Within ML-r2SCAN+rVV10 with HSE06 band edges, the In₂O₃ (112̄0) (corundum structure)–Rh (001) interface is found to have an n-type barrier height of -0.25 eV.
Within ML-r2SCAN+rVV10, the (02-21) surface of RuPd3Bi8 (space group R-3) is found to have a work function of 4.24 eV.
Within ML-r2SCAN+rVV10, Hg3SnTe2F6 (space group P-3m1) is found to have a m_h of 2.23 mₑ.
Cd1 Cl10 Cs3 K3 Sn1 (space group P1) was studied in ML-r2SCAN+rVV10, where its predicted band gap equals 3.49 eV.
Within ML-r2SCAN, La1 Mg1 N3 Ti1 (space group C2/c) is found to have an E_f of -1.53 eV per atom.
The point defect Zn_Cu in Cu6 Nb1 Se8 Ta1 (space group F4̄3m) was studied in ML-HSE06 (remark: further charges may be stable), where its trap level E_t − E_v (+/0) equals 1.49 eV.
Within ML-r2SCAN, La3Al2Si2 (space group C2/m) is found to have a rigidity modulus of 41.9 GPa.
Within ML-HSE06, a (011̄2) slab of MnZrF₆ (manganese hexafluorozirconate) (space group R3̄) (from the bulk band edges) is found to have an ionisation energy of 8.56 eV.
Within ML-DD-RSH-CAM, the point defect C_P in In2 P4 Sn1 Zn1 (space group I4̄2m) (remark: further charges may be stable) is found to have a trap level E_t − E_v (0/-) of 0.03 eV.
C4 Na2 Ni1 (space group C2/m) was studied in ML-HSE06, where its total (electronic + ionic) dielectric constant equals 8.2.
Ag1 Mg4 Na1 O2 Sb2 (space group P4/mmm) was studied in ML-G0W0 with spin-orbit coupling, where its predicted band gap equals 0.58 eV.
Within an ML model of a dielectric-dependent hybrid+SOC, a BaTiO₃/Ca₀.₅Pb₀.₅Sn₀.₅Ti₀.₅O₃ heterostructure on a (001) BaTiO₃ substrate (remark: this method failed a lab check) is found to have a valence-band offset (BaTiO₃ minus Ca₀.₅Pb₀.₅Sn₀.₅Ti₀.₅O₃) of -0.83 eV.